# Output of a DFT surrogate for known or invented materials (not simulated directly)

## La3Pt (Pnma)
ML-r²SCAN results
bulk modulus: 38.5 GPa

## Al4Sn3GeO12 (C2/c)
ML-r²SCAN+U results
estimated band gap: 2.98 eV

## Ra2V2CoSi4O16 (I4/mmm)
ML-r²SCAN+U results
bulk modulus: 85 GPa

## cubic Ni₂SiO₄(111) (#227), from the bulk band edges
ML-r²SCAN+U results
ionization potential: 4.64 eV